At the ML-r2SCAN level, the monoclinic Ta₁₁MoSi₂₄(201̄) surface (C2) shows a surface energy per unit area of 2.21 J/m^2.
According to ML-r2SCAN, hexagonal CaNi₂Sn (P6₃/mmc) has a predicted E_gap of 0.00 eV.
According to ML-r2SCAN, Y4AgZnAl2 (R-3m) has a predicted E_gap of 0.00 eV.
At the ML-r2SCAN+rVV10 with HSE06 band edges level, Na(100) [Im3̄m] on top of RbIO₃(112̄0) [R3m] (remark: this method failed a lab check) shows an n-type Schottky barrier height of 0.41 eV.